A fitted model's guesses for real and hypothetical materials (not first-principles results).

With ML-r2SCAN with HSE06 band edges, we obtain for interstitial Na (Naᵢ) in tetragonal Na₈N₂S (I4₁md, No. 109) (remark: further charges may be stable) an E(+/0) - E_VBM of 1.56 eV.
With ML-r2SCAN+rVV10 with HSE06 band edges, we obtain for Sc on Mg's site in Y2MgSe4 (Fd-3m) (remark: further charges may be stable) an E(+/0) - E_VBM of 2.13 eV.
With ML-HSE06 hybrid DFT, we obtain for a B-for-O substitution (BO) in orthorhombic aluminum molybdate (Al₂Mo₃O₁₂) (Pbcn, No. 60) (remark: further charges may be stable) an E(+/0) - E_VBM of 3.58 eV.
Calculations on an interstitial H atom (Hᵢ) in monoclinic aluminum niobate (AlNbO₄) (C2/m, No. 12) with ML-DD-RSH-CAM (remark: further charges may be stable) yield an E(+/0) - E_VBM of 4.87 eV.
Calculations on a Mg-for-Cu substitution (MgCu) in hexagonal Ca₂CuZn₂P₃ (P6₃/mmc, No. 194) with ML-HSE06 hybrid DFT (remark: further charges may be stable) yield an E(+/0) - E_VBM of 0.83 eV.
With ML-HSE06 hybrid DFT, we obtain for a C-on-B antisite defect (CB) in monoclinic Na₂B₅C₂N₃ (C2, No. 5) (remark: further charges may be stable) an E(+/0) - E_VBM of 1.64 eV.
With ML-HSE06 hybrid DFT, we obtain for a Fe-for-Sn substitution (FeSn) in tetragonal magnesium tin nitride (MgSnN₂) (I-42d, No. 122) (remark: further charges may be stable) an E(+/0) - E_VBM of 0.66 eV.
With ML-r2SCAN with HSE06 band edges, we obtain for a F vacancy (VF) in rhombohedral Hg₃GaF₆ (R-3m, No. 166) (remark: further charges may be stable) an E(+/0) - E_VBM of 2.06 eV.
Calculations on Ba on Na's site in NaOH·3H2O (P21/c) with ML-HSE06 hybrid DFT (remark: further charges may be stable) yield an E(+/0) - E_VBM of 6.26 eV.
With ML-HSE06 hybrid DFT, we obtain for Al on Zn's site in CuZn2GaS4 (I-42m) (remark: further charges may be stable) an E(+/0) - E_VBM of 2.61 eV.
Calculations on O vacancy in K2Hg(SO4)2 (R-3m) with ML-HSE06 hybrid DFT (remark: further charges may be stable) yield an E(+/0) - E_VBM of 1.30 eV.
Calculations on a Tb-for-Ca substitution (TbCa) in monoclinic Ca₁₁Al₁₄O₃₂ (C2, No. 5) with ML-r2SCAN with HSE06 band edges (remark: further charges may be stable; 4f levels left out) yield an E(+/0) - E_VBM of 4.75 eV.
With ML-r2SCAN with HSE06 band edges, we obtain for interstitial O (Oᵢ) in monoclinic zinc pyrovanadate (Zn₂V₂O₇) (C2/c, No. 15) (remark: further charges may be stable) an E(+/0) - E_VBM of 1.25 eV.
With ML-HSE06 hybrid DFT, we obtain for a Ti-on-Cd antisite defect (TiCd) in orthorhombic CuCdTiO₄ (Cmcm, No. 63) (remark: further charges may be stable) an E(+/0) - E_VBM of 2.72 eV.
Calculations on Ho on Ba's site in BaCdSe2 (Pmc21) with ML-r2SCAN+rVV10 with HSE06 band edges (remark: further charges may be stable; 4f levels left out) yield an E(+/0) - E_VBM of 2.00 eV.
Calculations on a Mo-on-In antisite defect (MoIn) in monoclinic InFeMo₂O₉ (C2/c, No. 15) with ML-HSE06 hybrid DFT (remark: further charges may be stable) yield an E(+/0) - E_VBM of 2.84 eV.
With ML-r2SCAN with HSE06 band edges, we obtain for interstitial P (Pᵢ) in trigonal MgPNS₂ (P-3, No. 147) (remark: further charges may be stable) an E(+/0) - E_VBM of 2.02 eV.
Calculations on a Be-on-Hf antisite defect (BeHf) in monoclinic HfSc₂BeZn₂O₈ (Cm, No. 8) with ML-HSE06 hybrid DFT (remark: further charges may be stable) yield an E(+/0) - E_VBM of 0.74 eV.
With ML-r2SCAN with HSE06 band edges, we obtain for an interstitial H atom (Hᵢ) in orthorhombic W₂O₃(PO₄)₂ (Pnma, No. 62) (remark: further charges may be stable) an E(+/0) - E_VBM of 3.17 eV.
Calculations on Te on F's site in AlF3 (R-3c) with ML-r2SCAN with HSE06 band edges (remark: further charges may be stable) yield an E(+/0) - E_VBM of 4.38 eV.
With ML-r2SCAN with HSE06 band edges, we obtain for an interstitial H atom (Hᵢ) in hexagonal manganese disilicide (MnSi₂) (P6₂22, No. 180) (remark: further charges may be stable) an E(+/0) - E_VBM of 0.98 eV.
With ML-DD-RSH-CAM, we obtain for Nb on Zr's site in SrZr4(AsO4)6 (R-3) (remark: further charges may be stable) an E(+/0) - E_VBM of 5.45 eV.
Calculations on a Sb-on-Ti antisite defect (SbTi) in monoclinic GaTi₂SbO₈ (P2/c, No. 13) with ML-DD-RSH-CAM (remark: further charges may be stable) yield an E(+/0) - E_VBM of 4.39 eV.